Calculated results with some random noise added

Crystal & Space group & System & Functional & Remark & Result \\
\hline
wurtzite GaN & - & P occupying one N site with Sc occupying one Ga site as its nearest neighbour & approximate HSE06 & - & neutral-state association energy 0.33 eV \\
β-Ga2O3 & - & nearest-neighbour pair of the In_Ga substitutional defect and the Zn-on-Ga substitution & approximate HSE06 & - & binding energy (positive if they attract) (In_Ga(0) + Zn_Ga(0) → In_Ga–Zn_Ga(0)) 0.1 eV \\
bixbyite Sc2O3 & - & Al on Sc's site next to Al on Sc's site & approximate HSE06 & - & charge-neutral pair binding energy -0.04 eV \\
hexagonal BN & - & O replacing a N atom paired with the N vacancy & approximate HSE06 & O_N–v_N(+1) has rearranged away from the named sites; O_N–v_N can rearrange into a lower defect & charge-neutral pair binding energy -0.68 eV \\
monoclinic HfO2 & - & Nb_Hf substitutional defect next to Al on the Hf sublattice & approximate HSE06 & - & transition level for -1/-2 relative to the VBM 4.32 eV \\
alpha-Al2O3 & - & interstitial O next to interstitial O & approximate HSE06 & O_i–O_i(-4) may not be converged & fixed-charge binding energy for O_i(-2) + O_i(-2) → O_i–O_i(-4) 0.19 eV \\
bixbyite In2O3 & - & 1NN complex of a single Zr atom replacing In with Mg at a site normally held by In & approximate HSE06 & - & transition level for +1/0 relative to the VBM 0.62 eV \\
rutile SnO2 & - & P on interstitial sites [+3] & approximate r2SCAN & At the lowest form or the saddle a carrier is only weakly bound, and spreads over much of the supercell & diffusion barrier (along [0 0 1]) 1.81 eV \\
diamond cubic Si & Fd-3m & Se on Si's site next to interstitial Cl & approximate HSE06 & - & binding energy at E_F = the conduction band's bottom 1.31 eV \\
α-quartz SiO2 & - & one C atom in place of a host Si atom next to an extra K atom between lattice sites & approximate HSE06 & - & binding energy (positive if they attract) (C_Si(0) + K_i(+1) → C_Si–K_i(+1)) 0.53 eV \\
HfSiO4 & I41/amd & B_Si substitutional defect as a nearest neighbour of interstitial H & approximate HSE06 & - & binding energy with pair and constituents neutral 6.01 eV \\
diamond-cubic Ge & Fd-3m & Ga on the Ge sublattice next to substitutional S on the Ge site & approximate HSE06 & - & binding energy for E_F pinned at the conduction band's bottom 0.31 eV \\
3C-SiC & - & 1NN complex of the C monovacancy with P substituting for Si & approximate HSE06 & - & transition level above valence band (+3/+2) 1.51 eV \\
diamond (C) & - & nearest-neighbor pair of a vacancy on the C site and a missing C atom & approximate HSE06 & - & fixed-charge binding energy (q = +1) 4.01 eV \\
ZnO & P63mc & mobile interstitial Sn carrying total charge +2, wurtzite & approximate r2SCAN & - & hopping barrier for long-range diffusion (within the (0 0 1) plane) 0.67 eV \\
rhombohedral LaAlO3 & R-3c & Si on Al's site next to a vacancy of Al & approximate HSE06 & the host may rearrange around Si_Al–v_Al(0) & binding energy with pair and constituents neutral 4.35 eV \\
hexagonal La2O3 & - & Hf on La's site next to a vacancy of O & approximate HSE06 & - & pair binding energy for a Fermi level at the host's own trapped hole's level 0.81 eV \\
C-type Y2O3 & - & complex of Al at an Y site and N on the O site & approximate HSE06 & - & thermodynamic charge transition level (+3/+2) from the valence band 1.75 eV \\
wurtzite AlN & - & hafnium on the aluminum site next to a Mg_Al substitution & approximate HSE06 & - & transition level above valence band (+1/0) 0.38 eV \\
rutile TiO2 & - & vacancy-assisted Cl on O sites (with V_O) [+3] & approximate r2SCAN & - & migration barrier (in all three dimensions) 1.2 eV \\
SrTiO3 & - & Cu atom at an interstitial site with charge +2, tetragonal, unpaired electrons: 1 & approximate r2SCAN & - & energy barrier for diffusion (excluding formation) (in all three dimensions) 1.65 eV \\
MgO & Fm-3m & N_O–V_O complex in the -1 charge state, rock-salt & approximate HSE06 & - & activation energy for migration (in all three dimensions) 5.62 eV \\
rutile GeO2 & - & diffusing In interstitials with charge +3 & approximate HSE06 & In r2SCAN a form with the displaced host atom further from the guest, or the host further rearranged, lies up to 0.5 eV below the lowest compact form & migration enthalpy (along [0 0 1]) 0.92 eV \\
baddeleyite (ZrO2) & - & C replacing an O atom next to substitutional Sr on the Zr sublattice & approximate HSE06 & C_O–Sr_Zr(+4) is lower with its parts further apart; the host may rearrange around C_O–Sr_Zr(+4); C_O–Sr_Zr(+4) may not be converged; C_O(+6) may not be converged & fixed-charge binding energy (q = +4) 2.63 eV \\
Hf0.5Zr0.5O2 in hafnia's polar orthorhombic form, with Hf and Zr in alternate (001) planes & - & Sc-on-Hf substitution next to the Al-on-Zr substitution & approximate HSE06 & the host may rearrange around Al_Zr–Sc_Hf(0); Al_Zr–Sc_Hf can rearrange into a lower defect & binding energy (positive if they attract) (between neutral defects) 1.48 eV \\
zinc-blende InP & F-43m & single Mg atom replacing In as a nearest neighbour of Zn on the In sublattice & approximate HSE06 & - & fixed-charge binding energy (q = -2) -0.48 eV \\
MoS2 & P63/mmc & vacancy-mediated nitrogen diffusion, bulk 2H, on S's site, paired with a vacancy of S, charge -1, unpaired electrons: 2 & approximate r2SCAN & - & migration barrier (within the (0 0 1) plane) 2.69 eV \\
beta-Si3N4 & P63/m & nearest-neighbor pair of carbon on the silicon site and carbon replacing a nitrogen atom & approximate HSE06 & - & 0/-1 level relative to the VBM 2.65 eV \\
α-CaF2 & - & Na on Ca's site next to interstitial F & approximate HSE06 & - & pair binding energy (Na_Ca(0) + F_i(0) → Na_Ca–F_i(0)) 0.83 eV \\